Calculated results with some random noise added

Task: estimate the approximate r2SCAN meta-GGA result for migration of the fluorine interstitial in tetragonal germanium oxide (P4_2/mnm) (rutile, charge state -1).
Answer: Em along [0 0 1] 0.35 eV

Task: estimate the approximate HSE06 hybrid DFT result for migration of the nitrogen interstitial in cubic indium(III) phosphide (F-43m) (zinc-blende, charge state +1, unpaired electrons: 2) (remark: If the spin changes on the way, to 0 unpaired electrons, the barrier in r2SCAN could be as low as 1.08 eV; If the spin changes on the way, to 0 unpaired electrons, the barrier in HSE06 could be as low as 1.18 eV).
Answer: migration barrier for 3D diffusion 1.49 eV